Q: What does ML-DFT (r2SCAN) give for Ba$_4$Mg$_6$Sb$_3$H$_3$O$_{19}$ in P$\bar{1}$?
A: The distance to the next valence band is 0.01 eV.

Q: What does ML-r²SCAN+rVV10 give for CaAsSe$_3$ in P1?
A: The distance to the next valence band is 0.25 eV.

Task: estimate the ML-r²SCAN+rVV10 result for Na$_4$TeRu$_3$Pb$_8$O$_8$ in P$\bar{1}$.
Answer: distance to the next valence band 0.04 eV

Task: estimate the ML-r²SCAN+rVV10 result for N$_4$H$_{18}$Sr$_2$Cl$_4$O$_8$ in P2$_1$.
Answer: distance to the next valence band 0.00 eV

Task: estimate the ML-r²SCAN+rVV10 result for Ga2S3 in Cc.
Answer: distance to the next valence band 0.35 eV

Q: What does ML-DFT (r2SCAN) give for Ca$_2$LaPaN$_4$ in P2/m?
A: The distance to the next valence band is 0.15 eV.

Task: estimate the ML-r²SCAN+rVV10 result for La$_3$AgTe$_3$Se$_2$ in P$\bar{3}$m1.
Answer: distance to the next valence band 0.03 eV

Q: What does ML-r²SCAN+rVV10 give for C$_{12}$H$_{28}$Cl$_2$CuN$_4$O$_2$ in P$\bar{1}$?
A: The distance to the next valence band is 0.29 eV.

Task: estimate the ML-r²SCAN+rVV10 result for C$_{14}$H$_{16}$CdN$_{10}$O$_8$ in P$\bar{1}$.
Answer: distance to the next valence band 0.04 eV

Task: estimate the ML-r²SCAN+rVV10 result for niobium pentafluoride in Cc.
Answer: distance to the next valence band 0.00 eV

Q: What does ML-DFT (r2SCAN) give for Mg$_3$CdRu$_2$O$_8$ in P4$_1$22?
A: The distance to the next valence band is 0.01 eV.

Q: What does ML-DFT (r2SCAN) give for potassium monofluorophosphate in Pnma?
A: The distance to the next valence band is 0.00 eV.

Task: estimate the ML-DFT (r2SCAN) result for NaLaCd2O4 in I-4m2.
Answer: distance to the next valence band 0.04 eV

Q: What does ML-DFT (r2SCAN) give for Cu$_2$GeSeS$_2$ in Cmc2$_1$?
A: The distance to the next valence band is 0.01 eV.

Q: What does ML-r²SCAN+rVV10 give for C11H20RhCu in P-1?
A: The distance to the next valence band is 0.14 eV.

Task: estimate the ML-r²SCAN+rVV10 result for Pb$_4$Bi$_6$S$_{13}$ in C2/m.
Answer: distance to the next valence band 0.07 eV

Q: What does ML-r²SCAN+rVV10 give for C$_{18}$H$_{12}$FNS$_3$ in P$\bar{1}$?
A: The distance to the next valence band is 0.12 eV.

Q: What does ML-r²SCAN+rVV10 give for CdPtSeO$_6$ in P$\bar{3}$1c?
A: The distance to the next valence band is 0.00 eV.

Q: What does ML-r²SCAN+rVV10 give for InPoBr in P$\bar{3}$m1?
A: The distance to the next valence band is 0.03 eV.

Q: What does ML-r²SCAN+rVV10 give for C12H9N3O2Sb in P-1?
A: The distance to the next valence band is 0.22 eV.

Task: estimate the ML-DFT (r2SCAN) result for RbCoHfO4 in Imma.
Answer: distance to the next valence band 0.01 eV

Task: estimate the ML-DFT (r2SCAN) result for Rb$_2$TlSc$_3$F$_{12}$ in R$\bar{3}$m.
Answer: distance to the next valence band 1.73 eV

Q: What does ML-r²SCAN+rVV10 give for TaH$_4$V$_3$O$_8$ in P2$_1$/m?
A: The distance to the next valence band is 0.01 eV.

Q: What does ML-r²SCAN+rVV10 give for C27H33Tb3O5 in P1?
A: The distance to the next valence band is 0.07 eV.